{"formula": "hexagonal PdTe (0001) with a cubic ZnGa2O4 (111) overlayer, coincidence cell 4", "xc": "ML-r²SCAN+rVV10", "remark": "this method failed a lab check", "work of separation W_sep [J/m2]": 1.73}
{"formula": "monoclinic Ga4RhAl2In", "sg": "No. 8", "xc": "ML-r2SCAN", "B0 [GPa]": 84}
{"formula": "monoclinic PbSO4", "sg": "No. 14", "xc": "ML-r2SCAN", "remark": "without LO-TO splitting", "highest optical phonon frequency at Γ [1/cm]": 1164}
{"formula": "Fm-3m Al(100) on I4/mmm CaO2(001)", "xc": "ML-r²SCAN+rVV10 with HSE06 band edges", "remark": "this method failed a lab check", "Schottky barrier height for electrons [eV]": 2.55}
{"formula": "tetragonal HoSb4Ru3Rh3", "sg": "No. 115", "xc": "ML-r2SCAN", "remark": "4f levels left out", "predicted band gap [eV]": 0.00}
{"formula": "tetragonal ZnBe4Se5", "sg": "No. 82", "xc": "ML-r2SCAN", "electronic contribution to the dielectric constant from r2SCAN": 5.76}
{"formula": "orthorhombic LaThPaAs4", "sg": "No. 24", "xc": "ML-HSE06", "predicted band gap [eV]": 0.42}
{"formula": "Rb6Bi2As7Se", "sg": "I4/mcm", "case": "(310) surface", "xc": "ML-r²SCAN+rVV10", "ionization potential [eV]": 3.08}
{"formula": "monoclinic Sr3Y2Si3", "sg": "No. 7", "xc": "ML-PBEsol", "electron-phonon resistivity at 300 K [μΩ·cm]": 170}
{"formula": "cubic Ba4Al6O12S", "sg": "No. 217", "case": "evaluated at temperature T = 300 K", "xc": "ML-r2SCAN", "kL (no isotope scattering) [W/(m K)]": 1.90}
{"formula": "CaTi2Rh3", "sg": "C2/m", "xc": "ML-r2SCAN", "modulus of rigidity (G) [GPa]": 50}
{"formula": "amorphous Ga35Mg28In21Al16 oxide", "xc": "ML-r²SCAN+rVV10", "remark": "a learned potential made the glass", "tensile modulus [GPa]": 117}
{"formula": "tetragonal NaAlTe2", "sg": "No. 122", "case": "Na_i diffusion, ion charge: 1, path: the easiest", "xc": "ML-HSE06 on a learned potential's paths", "migration energy barrier [eV]": 0.08}
{"formula": "orthorhombic Cs3LiAu4F16", "sg": "No. 70", "xc": "ML-r2SCAN", "effective mass of electrons [m_e]": 7.4}
{"formula": "junction between β-Ga0.5Al1.5O3 and β-AlGa0.5In0.5O3 on a (010) β-Ga2O3 substrate", "xc": "an ML model of a dielectric-dependent hybrid+SOC", "remark": "this method failed a lab check", "barrier height for electrons going from β-Al1.5Ga0.5O3 to β-AlIn0.5Ga0.5O3 [eV]": -1.44}
{"formula": "amorphous Ni55Co26B19", "xc": "ML-r2SCAN", "remark": "a learned potential made the glass", "mass per unit volume [g/cm3]": 8.44}
{"formula": "tetragonal Cs2VI2Br4", "sg": "No. 139", "xc": "ML-r²SCAN+U+rVV10", "effective mass of electrons [m_e]": 2.15}
{"formula": "monoclinic Sr2PaCrS2O12(1 1 -1) slab", "sg": "No. 8", "xc": "ML-r2SCAN", "ionization potential [eV]": 5.46}
{"formula": "rhombohedral LuTl2B(0001) slab", "sg": "No. 166", "xc": "ML-r2SCAN", "surface energy [J/m2]": 0.29}
{"formula": "cubic RuSi (110)/rhombohedral Sb2Te3 (0001) heterojunction", "xc": "ML-r²SCAN+rVV10 with HSE06 band edges", "barrier height for holes going from RuSi to Sb2Te3 [eV]": 0.02}
{"formula": "monoclinic Ba2LaMoO6", "sg": "No. 12", "xc": "ML-r²SCAN+U and HSE06", "high-frequency dielectric constant": 4.59}
{"formula": "amorphous Hf89B11 oxynitride with 22% N", "xc": "ML-r²SCAN with HSE06's shift", "remark": "a learned potential made the glass; this method failed a lab check", "predicted optical band gap Eg from the Tauc plot [eV]": 3.97}
{"formula": "rhombohedral Fe6OsRuPt3", "sg": "No. 166", "xc": "ML-r2SCAN", "predicted band gap [eV]": 0.00}
{"formula": "hexagonal RbZnAs", "sg": "No. 187", "xc": "ML-r²SCAN and r²SCAN+rVV10", "ε(0)": 11.3}